crystal; method; n-type barrier height [eV]
titanium aluminide (101)/niobium pentoxide (110); ML-r2SCAN+rVV10 with HSE06 band edges; 0.30
potassium(110)/potassium bromide (110); ML-r2SCAN+rVV10 with HSE06 band edges; 0.64
platinum(111)/α-cristobalite-type silica(101); ML-r2SCAN+rVV10 with HSE06 band edges; 4.67
cobalt aluminide (110)/barium fluoride (111); ML-r2SCAN+rVV10 with HSE06 band edges; 3.04
Pt(111) on NaTaO3(001) (orthorhombic perovskite structure); ML-r2SCAN+rVV10 with HSE06 band edges; 0.95
RuAl(110) on K-ended KMgF3(001) (cubic perovskite structure); ML-r2SCAN+rVV10 with HSE06 band edges; 4.90
Cu(111) on Y2SiO5(001) (X2 oxyorthosilicate structure); ML-r2SCAN+rVV10 with HSE06 band edges; 3.39
silver(001)/magnesium fluoride (101); ML-r2SCAN+rVV10 with HSE06 band edges; 2.90
Sb(0001) on MgO(001) (rock salt structure); ML-r2SCAN+rVV10 with HSE06 band edges; 4.48
CuAu(101)/rutile-type silica(100); ML-r2SCAN+rVV10 with HSE06 band edges; 2.58
CuAu(101)/strontium fluoride (110); ML-r2SCAN+rVV10 with HSE06 band edges; 4.39
Sb(0001) on ZnWO4(010) (wolframite structure); ML-r2SCAN+rVV10 with HSE06 band edges; 0.86